# Neural-network predictions for known or invented materials (not simulated directly)

We ran ML-r2SCAN+rVV10 on AuSO4 (space group Pbca, No. 61) and found that its K_0 is 31.2 GPa. When the (100) surface of SbNi (space group Pnma) is calculated with ML-r2SCAN, the E_surf is 0.85 J/m^2. When Ba3Au2 (space group R-3, No. 148) is calculated with ML-r2SCAN, the predicted E_g is 0.00 eV. When the Hf3ThTe2C2O2 (01-12) surface (space group P3m1, No. 156) is calculated with ML-r2SCAN+rVV10, the E_surf is 1.06 J/m^2. We ran ML-r2SCAN on HfPd3 on ZnTe(001) and found that its interfacial energy per unit area (γ_int) is 1.15 J/m^2. When ScGa(AlO3)2 (space group R-3, No. 148) is calculated with ML-G0W0 with spin-orbit coupling, the predicted E_g is 7.62 eV. When LaGa2 (space group P6/mmm, No. 191) is calculated with ML-r2SCAN, the K_0 is 72 GPa. We ran an ML model of a dielectric-dependent hybrid + spin-orbit coupling on the junction between BaxPb1−xZrO3 (x = 0.5) and LaScxLu1−xO3 (x = 0.75) grown on PbZr0.75Sn0.25O3(001) (remark: this method failed a lab check) and found that its valence band offset E_v(first layer) − E_v(second layer) is 0.27 eV. When crystalline AlRu on an Al2O3 substrate, with 2 interfacial O atoms per nm² is calculated with ML-r2SCAN (remark: a learned potential made the glass), the unrelaxed interfacial separation energy per unit area is 2.19 J/m^2. We ran ML-r2SCAN+U on HfTi2Ni6Sn3O18 (space group Cc, No. 9) and found that its K_0 is 183 GPa. When TaMoC2 (space group P6_3/mmc, No. 194) is calculated with ML-r2SCAN, the shear modulus is 182 GPa. When NaSr7MgAlAu4 (space group P4/n, No. 85) is calculated with ML-HSE06, the predicted E_g is 0.00 eV.